ML estimates for possibly hypothetical materials (not calculations):

CdZn4Te5 (R3m), Cu on Cd's site by ML-r2SCAN with HSE06 band edges (remark: further charges may be stable) => (−1/0) level relative to the valence band maximum 0.31 eV
Cu$_{2}$Co$_{2}$Al$_{7}$ (I4/mmm) by ML-r²SCAN => predicted band gap 0.00 eV
TmTl (111)/BaS (100) junction by ML-r2SCAN+rVV10 (remark: this method failed a lab check) => work of separation per unit area 0.95 J m⁻²
amorphous SiO$_{2}$/HfO$_{2}$ interface modified by an oxide layer of 75 at.% Sr and 25 at.% U on a cation basis by ML-r²SCAN (remark: a learned potential made the glass; this method failed a lab check; the HfO2 is largely crystalline) => threshold voltage shift -0.749 V
β-Ga$_{1.5}$Al$_{0.5}$O$_{3}$/β-Al$_{0.25}$In$_{0.25}$Ga$_{1.5}$O$_{3}$, pseudomorphic on β-Al$_{0.75}$Ga$_{1.25}$O$_{3}$(010) by an ML model of a dielectric-dependent hybrid+SOC (remark: this method failed a lab check) => valence band offset (β-Al$_{0.5}$Ga$_{1.5}$O$_{3}$ relative to β-Al$_{0.25}$In$_{0.25}$Ga$_{1.5}$O$_{3}$) 0.02 eV
amorphous gallium-nickel-boron (48 at.% Ga, 38 at.% Ni and 14 at.% B) by ML-r²SCAN (remark: a learned potential made the glass) => density ρ 7.38 g cm⁻³
Ga2V4S7 (R3m), V on Ga's site, in the growth that favours it most by ML-r2SCAN+rVV10 with HSE06 band edges (remark: further charges may be stable) => energy of defect formation with the Fermi level at the gap centre 1.02 eV
glassy (Hf$_{0.74}$Zr$_{0.17}$Si$_{0.09}$)O$_{2}$ by ML-r2SCAN+rVV10 (remark: a learned potential made the glass) => density ρ 8.21 g cm⁻³